A fitted model's guesses for real and hypothetical materials (not simulated directly)

Task: estimate the ML-HSE06 + SOC result for SiGe (93.75% Ge)/germanium, coherently strained to (001)-oriented In<sub>0.25</sub>Ga<sub>0.75</sub>As (remark: this method failed a lab check).
Answer: conduction band discontinuity ΔE<sub>c</sub> (positive if higher in Ge) 0.00 eV

Task: estimate the ML-HSE06 + SOC result for In<sub>0.0625</sub>Al<sub>0.875</sub>Ga<sub>0.0625</sub>As/CdMgS (25% Cd), coherently strained to (001)-oriented GaAs<sub>0.875</sub>P<sub>0.125</sub> (remark: this method failed a lab check).
Answer: conduction band discontinuity ΔE<sub>c</sub> (positive if higher in Cd<sub>0.25</sub>Mg<sub>0.75</sub>S) -0.16 eV

Q: What does ML-HSE06 + SOC give for AlGaAs (93.75% Al)/indium arsenide, coherently strained to (001)-oriented AlAs<sub>0.9375</sub>P<sub>0.0625</sub> (remark: this method failed a lab check)?
A: The conduction band discontinuity ΔE<sub>c</sub> (positive if higher in InAs) is -0.79 eV.

Q: What does ML-HSE06 + SOC give for Si0.5Ge0.5/Si0.03125Ge0.96875 on Si0.75Ge0.25(001) (remark: this method failed a lab check)?
A: The conduction band discontinuity ΔE<sub>c</sub> (positive if higher in Si<sub>0.03125</sub>Ge<sub>0.96875</sub>) is 0.19 eV.

Task: estimate the ML-HSE06 + SOC result for Al0.875Ga0.125N/In0.0625Al0.6875Ga0.25Sb on GaN(0001) (remark: this method failed a lab check).
Answer: conduction band discontinuity ΔE<sub>c</sub> (positive if higher in In<sub>0.0625</sub>Al<sub>0.6875</sub>Ga<sub>0.25</sub>Sb) -0.85 eV

Q: What does ML-HSE06 + SOC give for In<sub>0.25</sub>Ga<sub>0.75</sub>As<sub>0.6875</sub>Sb<sub>0.3125</sub>/GaAsP (75% P), coherently strained to (001)-oriented AlP (remark: this method failed a lab check)?
A: The conduction band discontinuity ΔE<sub>c</sub> (positive if higher in GaAs<sub>0.25</sub>P<sub>0.75</sub>) is 0.44 eV.

Task: estimate the ML-HSE06 + SOC result for ZnO/In0.125Al0.875N on Al0.1875Ga0.8125N(0001) (remark: this method failed a lab check).
Answer: conduction band discontinuity ΔE<sub>c</sub> (positive if higher in In<sub>0.125</sub>Al<sub>0.875</sub>N) 1.03 eV

Task: estimate the ML-HSE06 + SOC result for InGaAs (87.5% In)/In<sub>0.25</sub>Al<sub>0.75</sub>As<sub>0.5625</sub>Sb<sub>0.4375</sub>, coherently strained to (001)-oriented In<sub>0.375</sub>Al<sub>0.625</sub>As (remark: this method failed a lab check).
Answer: conduction band discontinuity ΔE<sub>c</sub> (positive if higher in In<sub>0.25</sub>Al<sub>0.75</sub>As<sub>0.5625</sub>Sb<sub>0.4375</sub>) 1.07 eV

Task: estimate the ML-HSE06 + SOC result for Si0.96875Ge0.03125/Si on In0.375Al0.625As(001) (remark: this method failed a lab check).
Answer: conduction band discontinuity ΔE<sub>c</sub> (positive if higher in Si) 0.00 eV

Q: What does ML-HSE06 + SOC give for SiGe (84.375% Ge)/SiGe (40.625% Ge), coherently strained to (001)-oriented Si<sub>0.5</sub>Ge<sub>0.5</sub> (remark: this method failed a lab check)?
A: The conduction band discontinuity ΔE<sub>c</sub> (positive if higher in Si<sub>0.59375</sub>Ge<sub>0.40625</sub>) is -0.28 eV.

Task: estimate the ML-HSE06 + SOC result for InGaAs (25% In)/AlAsP (18.75% P), coherently strained to (001)-oriented GaAs (remark: this method failed a lab check).
Answer: conduction band discontinuity ΔE<sub>c</sub> (positive if higher in AlAs<sub>0.8125</sub>P<sub>0.1875</sub>) 0.25 eV

Q: What does ML-HSE06 + SOC give for In<sub>0.25</sub>Al<sub>0.75</sub>As<sub>0.9375</sub>P<sub>0.0625</sub>/indium phosphide, coherently strained to (001)-oriented InP (remark: this method failed a lab check)?
A: The conduction band discontinuity ΔE<sub>c</sub> (positive if higher in InP) is -0.51 eV.

Q: What does ML-HSE06 + SOC give for In<sub>0.5</sub>Al<sub>0.0625</sub>Ga<sub>0.4375</sub>As<sub>0.8125</sub>Sb<sub>0.1875</sub>/GaAsSb (25% Sb), coherently strained to (110)-oriented GaAs<sub>0.3125</sub>Sb<sub>0.6875</sub> (remark: this method failed a lab check)?
A: The conduction band discontinuity ΔE<sub>c</sub> (positive if higher in GaAs<sub>0.75</sub>Sb<sub>0.25</sub>) is -0.04 eV.

Q: What does ML-HSE06 + SOC give for Ge0.96875Sn0.03125/Si0.28125Ge0.71875 on Si(001) (remark: this method failed a lab check)?
A: The conduction band discontinuity ΔE<sub>c</sub> (positive if higher in Si<sub>0.28125</sub>Ge<sub>0.71875</sub>) is -0.10 eV.

Q: What does ML-HSE06 + SOC give for In0.125Ga0.875As/In0.5Ga0.5As0.3125P0.6875 on GaAs(001) (remark: this method failed a lab check)?
A: The conduction band discontinuity ΔE<sub>c</sub> (positive if higher in In<sub>0.5</sub>Ga<sub>0.5</sub>As<sub>0.3125</sub>P<sub>0.6875</sub>) is 0.15 eV.

Task: estimate the ML-HSE06 + SOC result for In<sub>0.3125</sub>Al<sub>0.6875</sub>As<sub>0.3125</sub>Sb<sub>0.6875</sub>/InAlAs (25% In), coherently strained to (001)-oriented In<sub>0.375</sub>Ga<sub>0.625</sub>P (remark: this method failed a lab check).
Answer: conduction band discontinuity ΔE<sub>c</sub> (positive if higher in In<sub>0.25</sub>Al<sub>0.75</sub>As) 0.13 eV

Task: estimate the ML-HSE06 + SOC result for Si<sub>0.28125</sub>Ge<sub>0.65625</sub>Sn<sub>0.0625</sub>/AlGaAs (62.5% Al), coherently strained to (001)-oriented InP (remark: this method failed a lab check).
Answer: conduction band discontinuity ΔE<sub>c</sub> (positive if higher in Al<sub>0.625</sub>Ga<sub>0.375</sub>As) 0.42 eV

Q: What does ML-HSE06 + SOC give for gallium nitride/InAlN (6.25% In), coherently strained to (0001)-oriented ZnO (remark: this method failed a lab check)?
A: The conduction band discontinuity ΔE<sub>c</sub> (positive if higher in In<sub>0.0625</sub>Al<sub>0.9375</sub>N) is 0.98 eV.

Task: estimate the ML-HSE06 + SOC result for Si0.5625Ge0.4375/Si0.03125Ge0.96875 on Si(001) (remark: this method failed a lab check).
Answer: conduction band discontinuity ΔE<sub>c</sub> (positive if higher in Si<sub>0.03125</sub>Ge<sub>0.96875</sub>) 0.23 eV

Task: estimate the ML-HSE06 + SOC result for AlGaP (87.5% Al)/In<sub>0.4375</sub>Al<sub>0.0625</sub>Ga<sub>0.5</sub>P, coherently strained to (001)-oriented GaP (remark: this method failed a lab check).
Answer: conduction band discontinuity ΔE<sub>c</sub> (positive if higher in In<sub>0.4375</sub>Al<sub>0.0625</sub>Ga<sub>0.5</sub>P) 0.36 eV

Task: estimate the ML-HSE06 + SOC result for Al<sub>0.25</sub>Ga<sub>0.75</sub>As<sub>0.75</sub>P<sub>0.25</sub>/AlGaAs (56.25% Al), coherently strained to (001)-oriented GaAs (remark: this method failed a lab check).
Answer: conduction band discontinuity ΔE<sub>c</sub> (positive if higher in Al<sub>0.5625</sub>Ga<sub>0.4375</sub>As) 0.04 eV

Q: What does ML-HSE06 + SOC give for InAsP (50% P)/AlAsP (68.75% P), coherently strained to (001)-oriented InP (remark: this method failed a lab check)?
A: The conduction band discontinuity ΔE<sub>c</sub> (positive if higher in AlAs<sub>0.3125</sub>P<sub>0.6875</sub>) is 0.28 eV.

Q: What does ML-HSE06 + SOC give for In0.625Al0.375As/In0.4375Al0.3125Ga0.25As on GaAs0.75P0.25(001) (remark: this method failed a lab check)?
A: The conduction band discontinuity ΔE<sub>c</sub> (positive if higher in In<sub>0.4375</sub>Al<sub>0.3125</sub>Ga<sub>0.25</sub>As) is 0.05 eV.

Q: What does ML-HSE06 + SOC give for CdSSe (62.5% Se)/InAs<sub>0.5</sub>P<sub>0.25</sub>Sb<sub>0.25</sub>, coherently strained to (001)-oriented CdS (remark: this method failed a lab check)?
A: The conduction band discontinuity ΔE<sub>c</sub> (positive if higher in InAs<sub>0.5</sub>P<sub>0.25</sub>Sb<sub>0.25</sub>) is 0.00 eV.

Task: estimate the ML-HSE06 + SOC result for indium antimonide/Al<sub>0.4375</sub>Ga<sub>0.5625</sub>As<sub>0.625</sub>P<sub>0.375</sub>, coherently strained to (110)-oriented GaAs (remark: this method failed a lab check).
Answer: conduction band discontinuity ΔE<sub>c</sub> (positive if higher in Al<sub>0.4375</sub>Ga<sub>0.5625</sub>As<sub>0.625</sub>P<sub>0.375</sub>) 0.83 eV

Q: What does ML-HSE06 + SOC give for gallium antimonide/InGaP (25% In), coherently strained to (110)-oriented GaAs (remark: this method failed a lab check)?
A: The conduction band discontinuity ΔE<sub>c</sub> (positive if higher in In<sub>0.25</sub>Ga<sub>0.75</sub>P) is 0.31 eV.

Q: What does ML-HSE06 + SOC give for SnGe (15.625% Ge)/SiGe (62.5% Ge), coherently strained to (001)-oriented GaAs (remark: this method failed a lab check)?
A: The conduction band discontinuity ΔE<sub>c</sub> (positive if higher in Si<sub>0.375</sub>Ge<sub>0.625</sub>) is 0.08 eV.

Q: What does ML-HSE06 + SOC give for indium arsenide/InGaAs (56.25% In), coherently strained to (001)-oriented GaAs (remark: this method failed a lab check)?
A: The conduction band discontinuity ΔE<sub>c</sub> (positive if higher in In<sub>0.5625</sub>Ga<sub>0.4375</sub>As) is 0.21 eV.

Q: What does ML-HSE06 + SOC give for In<sub>0.3125</sub>Al<sub>0.6875</sub>As<sub>0.0625</sub>P<sub>0.9375</sub>/In<sub>0.5625</sub>Al<sub>0.0625</sub>Ga<sub>0.375</sub>P, coherently strained to (001)-oriented GaAs (remark: this method failed a lab check)?
A: The conduction band discontinuity ΔE<sub>c</sub> (positive if higher in In<sub>0.5625</sub>Al<sub>0.0625</sub>Ga<sub>0.375</sub>P) is 0.11 eV.

Task: estimate the ML-HSE06 + SOC result for In0.0625Al0.9375As0.4375Sb0.5625/In0.5Al0.4375Ga0.0625As on In0.375Ga0.625Sb(001) (remark: this method failed a lab check).
Answer: conduction band discontinuity ΔE<sub>c</sub> (positive if higher in In<sub>0.5</sub>Al<sub>0.4375</sub>Ga<sub>0.0625</sub>As) -0.61 eV

Task: estimate the ML-HSE06 + SOC result for HgZnS (56.25% Hg)/In<sub>0.4375</sub>Al<sub>0.5625</sub>As<sub>0.5</sub>P<sub>0.5</sub>, coherently strained to (001)-oriented ZnSe (remark: this method failed a lab check).
Answer: conduction band discontinuity ΔE<sub>c</sub> (positive if higher in In<sub>0.4375</sub>Al<sub>0.5625</sub>As<sub>0.5</sub>P<sub>0.5</sub>) 1.10 eV

Q: What does ML-HSE06 + SOC give for In<sub>0.3125</sub>Ga<sub>0.6875</sub>As<sub>0.3125</sub>Sb<sub>0.6875</sub>/AlAsSb (56.25% Sb), coherently strained to (001)-oriented GaAs (remark: this method failed a lab check)?
A: The conduction band discontinuity ΔE<sub>c</sub> (positive if higher in AlAs<sub>0.4375</sub>Sb<sub>0.5625</sub>) is 0.04 eV.